These calculated values have been blurred a little, so none is exact

Task: estimate the approximate HSE06 result for the Ca_Hf-Ti_Hf pair in monoclinic HfO2 (remark: the host may rearrange around Ca_Hf–Ti_Hf(+1); the host may rearrange around Ca_Hf–Ti_Hf(0)).
Answer: +1/0 level relative to the VBM 0.97 eV

Task: estimate the approximate HSE06 result for Si substituting for C and F at an interstitial site on neighbouring sites in 4H-SiC (P63mc).
Answer: ε(+3/+1) referenced to the valence band edge 0.53 eV

Q: What does approximate HSE06 give for Hf at an Al site next to a missing O atom in α-Al2O3?
A: The transition level above valence band (+2/+1) is 3.69 eV.

Q: What does approximate HSE06 give for Sr substituting for Hf next to W occupying one Hf site in HfZrO4 (Pc) (an ordered alloy)?
A: The thermodynamic -1/-2 level above the valence band is 4.13 eV.

Q: What does approximate HSE06 give for Ca at an Y site in bixbyite Y2O3?
A: The position of the 0/-1 level above the VBM is 0.9 eV.

Q: What does approximate HSE06 give for Al substituting for Zr next to Ga replacing a Zr atom in monoclinic ZrO2 (P21/c) (remark: the host may rearrange around Al_Zr–Ga_Zr(+2); the host may rearrange around Al_Zr–Ga_Zr(+1))?
A: The transition level above valence band (+2/+1) is 0.65 eV.

Task: estimate the approximate HSE06 result for a complex of a Te_Si substitution and a V_Si vacancy in diamond cubic Si.
Answer: transition level above valence band (-1/-2) 1.04 eV

Task: estimate the approximate HSE06 result for the nearest-neighbour pair of H at an interstitial site and B on the Si sublattice in α-quartz SiO2 (remark: B_Si–H_i(-2) is lower with its parts further apart; the host may rearrange around B_Si–H_i(-2)).
Answer: 0/-2 level relative to the VBM 6.61 eV

Q: What does approximate HSE06 give for Sc on the Al site beside an O_N substitution in wurtzite AlN (P63mc)?
A: The 0/-1 ionization level above the VBM is 5.74 eV.

Task: estimate the approximate HSE06 result for the Ca_Ga-Sn_Ga pair in monoclinic Ga2O3.
Answer: +1/0 level, VBM-referenced 0.46 eV